Output of a DFT surrogate (not simulated directly)

* Si (111) contacted by GdB$_{6}$: ML-r²SCAN interface energy 1.2 J/m^2
* c-BN (001) contacted by Zr$_{2}$Si: ML-r²SCAN interface energy 3.1 J/m^2
* N-terminated diamond (100) contacted by TaGe$_{2}$: ML-r²SCAN interface energy 3.4 J/m^2
* CdSe (10$\bar{1}$0) contacted by ZrNi$_{3}$: ML-r²SCAN interface energy 0.6 J/m^2
* β-Ga$_{2}$O$_{3}$ (100) contacted by RhIn: ML-r²SCAN interface energy 1.1 J/m^2
* GaN (10$\bar{1}$0) contacted by TiCu: ML-r²SCAN interface energy -0.5 J/m^2
* ZnO (10$\bar{1}$0) contacted by NbCr$_{2}$: ML-r²SCAN interface energy 0.3 J/m^2
* H-terminated diamond (111) contacted by Ti$_{2}$Ga$_{3}$: ML-r²SCAN interface energy 0.6 J/m^2